Surrogate-model predictions

| crystal | theory | remark | result |
|---|---|---|---|
| R-3m TlErS2(0001) on C2/m Y2Si2O7(110) | ML-r²SCAN+rVV10 | - | work of separation (WoS) 0.24 J m-2 |
| sodium(110) on a boron oxide (01−11) (trigonal boria type) substrate | ML-r²SCAN+rVV10 | this method failed a lab check: a work of adhesion's change between two substrates | interfacial cleavage energy 0.46 J m-2 |
| Fd-3m YIr2(111)/Cmcm scandium monosilicide (010) interface | ML-r²SCAN+rVV10 | - | work of separation (WoS) 3.04 J m-2 |
| P4/nmm zirconium silicon sulfide (001)/I4/mmm Sr4P2O(001) interface | ML-r²SCAN+rVV10 | this method failed a lab check: work of separation | work of separation (WoS) 0.62 J m-2 |
| R-3m PtTe(0001)/Fm-3m lithium fluoride (100) interface | ML-r²SCAN+rVV10 | this method failed a lab check: work of separation | work of separation (WoS) 0.22 J m-2 |
| P6_3/mmc V2GaC(0001)/Pm-3m Cu3Au(100) interface | ML-r²SCAN+rVV10 | - | work of separation (WoS) 4.4 J m-2 |
| Pm-3m Ti3AlN(110)/P6_3/mmc osmium(0001) interface | ML-r²SCAN+rVV10 | - | work of separation (WoS) 5.16 J m-2 |
| Pm-3m MgPd(100)/Pm-3m ZrRu(110) interface | ML-r²SCAN+rVV10 | - | work of separation (WoS) 3.6 J m-2 |
| P4/mmm MnPt(110) on Pm-3m YMg(111) | ML-r²SCAN+rVV10 | - | work of separation (WoS) 2.99 J m-2 |
| R-3m boron subarsenide (01-12)/Fddd silver selenate (001) interface | ML-r²SCAN+rVV10 | - | work of separation (WoS) 2.89 J m-2 |
| P6_3/mmc beryllium(0001)/Pnma palladium monogermanide (011) interface | ML-r²SCAN+rVV10 | - | work of separation (WoS) 1.94 J m-2 |
| P4/mbm Hf3Si2(100) on P42/nmc Nb4O5(100) | ML-r²SCAN+rVV10 | - | work of separation (WoS) 3.9 J m-2 |
| P6_3/mmc titanium(10-11)/Cmc2_1 barium zinc fluoride (010) interface | ML-r²SCAN+rVV10 | this method failed a lab check: work of separation | work of separation (WoS) 1.02 J m-2 |
| P2_1/c Pd7Se2(100)/R-3c alumina(01-12) interface | ML-r²SCAN+rVV10 | this method failed a lab check: work of separation | work of separation (WoS) 1.12 J m-2 |
| I4/mmm HfH2(101) on P-31c Ti6O(0001) | ML-r²SCAN+rVV10 | - | work of separation (WoS) 3.46 J m-2 |
| Pm-3m TbZn(111)/R-3c calcium carbonate (0001) interface | ML-r²SCAN+rVV10 | this method failed a lab check: work of separation | work of separation (WoS) 1.45 J m-2 |